Surrogate-model predictions

With surrogate HSE06, we obtain for a complex of aluminum in place of one calcium atom and nitrogen replacing a fluorine atom in fluorite CaF2 (remark: shallow levels aren't counted) a location of ε(+2/+1) above the valence band edge of 2.72 eV. With surrogate HSE06, we obtain for Ge on the C sublattice directly beside La at a site normally held by C in diamond (remark: shallow levels aren't counted) a ε(+2/+1) − E_V of 0.18 eV. With ML-estimated HSE06, we obtain for the 1NN complex of W on the In sublattice with substitutional P on the O site in bixbyite In2O3 in Ia-3 (remark: shallow levels aren't counted) a (+4/+2) level measured from the valence band maximum of 0.85 eV. Calculations on the Sr_Sn-Ta_Sn complex in rutile SnO2 in P42/mnm with estimated HSE06 (remark: shallow levels aren't counted) yield a ε(0/-1) above the valence band maximum of 0.87 eV. Calculations on an extra Fe atom between lattice sites and C at a site normally held by O on neighbouring sites in alpha-Al2O3 with surrogate HSE06 (remark: shallow levels aren't counted) yield a location of ε(+6/+5) above the valence band edge of 0.82 eV. With ML-HSE06, we obtain for a complex of a P atom occupying an O site and a F interstitial in wurtzite BeO (remark: shallow levels aren't counted) a 0/-2 ionization level above the VBM of 4.61 eV. With ML-HSE06, we obtain for the N_O-Si_O pair in monoclinic HfO2 (remark: shallow levels aren't counted) a +7/+5 ionization level above the VBM of 0.57 eV. With estimated HSE06, we obtain for Sc on B's site next to Zr on B's site in h-BN in P63/mmc (remark: shallow levels aren't counted) a thermodynamic +1/0 level above the valence band of 3.49 eV. With ML-HSE06, we obtain for a H_i interstitial beside F in place of one Ge atom in germanium (remark: shallow levels aren't counted) a thermodynamic +2/0 level above the valence band of 0.3 eV. Calculations on B at a C site paired with a F atom occupying a C site in 4H-SiC with surrogate HSE06 (remark: shallow levels aren't counted) yield a transition level above valence band (+2/0) of 1.41 eV. Calculations on a single Re atom replacing Zn in the first coordination shell of Zr substituting for Zn in zinc-blende ZnS with estimated HSE06 (remark: shallow levels aren't counted) yield a transition level above valence band (+2/+1) of 1.86 eV. Calculations on the S_O-Cr_i complex in monoclinic Ga2O3 with ML-estimated HSE06 (remark: shallow levels aren't counted) yield a +3/+2 ionization level above the VBM of 1.35 eV. Calculations on substitutional Mn on the W sublattice paired with Zn at a W site in 2H-WS2 in P63/mmc with ML-predicted HSE06 (remark: shallow levels aren't counted) yield a position of the -1/-2 level above the VBM of 0.82 eV. With surrogate HSE06, we obtain for the Li_Mo-F_i complex in 2H-MoS2 (remark: shallow levels aren't counted) a transition level for -1/-2 relative to the VBM of 0.6 eV. Calculations on the B_Si-N_i complex in alpha-quartz SiO2 with ML-HSE06 (remark: shallow levels aren't counted) yield a thermodynamic +2/+1 level above the valence band of 0.42 eV. Calculations on a Lu_Zn substitution beside substitutional B on the Zn sublattice in sphalerite ZnTe with surrogate HSE06 (remark: shallow levels aren't counted) yield a transition level above valence band (+2/0) of 1.7 eV. Calculations on an empty Al lattice site and the V_Al defect side by side in cubic AlAs with ML-predicted HSE06 (remark: shallow levels aren't counted) yield a location of ε(-2/-3) above the valence band edge of 1.59 eV. With ML-HSE06, we obtain for a selenium-for-silicon substitution complexed with a vanadium-for-silicon substitution in zinc-blende SiGe in F-43m (an ordered alloy) (remark: shallow levels aren't counted) a (+2/+1) double donor level above the valence band of 0.04 eV. Calculations on the complex formed by interstitial vanadium and a substitutional aluminum dopant in diamond cubic Si with ML-predicted DFT-HSE06 (remark: shallow levels aren't counted) yield a (2+/1+) thermodynamic transition level above the valence band edge of 0.02 eV. With ML-HSE06, we obtain for a nearest-neighbor pair of a Li_i interstitial and substitutional sodium on the indium sublattice in ZB InP (remark: shallow levels aren't counted) a 0/-1 level, VBM-referenced of 0.07 eV. Calculations on one Cl atom in place of a host As atom immediately neighbouring substitutional Mn on the Ga site in zinc-blende GaAs in F-43m with estimated HSE06 (remark: shallow levels aren't counted) yield a +1/0 thermodynamic level (from VBM) of 1.11 eV. Calculations on a V_O vacancy beside an As atom occupying a Mg site in rock-salt MgO with estimated HSE06 (remark: shallow levels aren't counted) yield a location of ε(+3/+2) above the valence band edge of 2.17 eV. Calculations on Lu occupying one Zr site paired with a single Ba atom replacing Hf at nearest-neighbour distance in HfZrO4 in Pc (an ordered alloy) with estimated HSE06 (remark: shallow levels aren't counted) yield a transition level above valence band (0/-1) of 0.9 eV. With ML-predicted HSE06, we obtain for the As_O-Hf_La pair in hexagonal La2O3 (remark: shallow levels aren't counted) a transition level for +1/0 relative to the VBM of 2.49 eV. Calculations on the nearest-neighbour configuration of a single Ga vacancy and the Mg-on-Ga substitution in wurtzite GaN with ML-predicted HSE06 (remark: shallow levels aren't counted) yield a -3/-4 level relative to the VBM of 2.92 eV. Calculations on a nearest-neighbor pair of zirconium on the silicon site and substitutional antimony on the silicon sublattice in beta-Si3N4 with ML-HSE06 (remark: shallow levels aren't counted) yield a location of ε(+1/-1) above the valence band edge of 3.36 eV. Calculations on Te on N's site next to Zn on Al's site in wurtzite AlN in P63mc with ML-HSE06 (remark: shallow levels aren't counted) yield a transition level above valence band (+2/+1) of 1.01 eV. With estimated HSE06, we obtain for a complex of the Cd vacancy and a N atom at an interstitial site in sphalerite-type CdTe (remark: shallow levels aren't counted) a ε(+1/0) above the valence band maximum of 0.26 eV. With ML-estimated HSE06, we obtain for Cu replacing a Ti atom paired with Re substituting for Ti in antiferrodistortive SrTiO3 (remark: shallow levels aren't counted) a transition level above valence band (+1/0) of 1.7 eV. With ML-estimated HSE06, we obtain for Ta occupying one Si site in the first coordination shell of Sr on the Si sublattice in Si2N2O in Cmc21 (remark: shallow levels aren't counted) a ε(-1/-2) − E_V of 5.55 eV. With surrogate HSE06, we obtain for the nearest-neighbour pair of the V_Ga defect and Fe at a site normally held by Zn in InGaZnO4 in P2/m (an ordered alloy) (remark: shallow levels aren't counted) a transition level for +1/-1 relative to the VBM of 1.28 eV. Calculations on Hf on Ce's site next to Lu on Ce's site in ceria (CeO2) in Fm-3m with surrogate HSE06 (remark: shallow levels aren't counted) yield a transition level above valence band (+1/0) of 0.82 eV.